CuBSe<sub>2</sub>(110)/Ge(100) interface, fit 2; ML-r2SCAN+rVV10 (remark: this method failed a lab check); W<sub>sep</sub>: 0.79 J m-2
cubic Ga3 Nb5 O18 P6 (Fd-3m); ML-r2SCAN; bulk modulus B: 164 GPa
orthorhombic Ni16 Pd3 Sc1 Te4 (Cmmm); ML-r2SCAN; estimated band gap: 0.00 eV
K(110)/HfO<sub>2</sub>(110) (polar orthorhombic hafnia type); ML-r2SCAN+rVV10 with HSE06 band edges; Schottky barrier height for electrons: 1.58 eV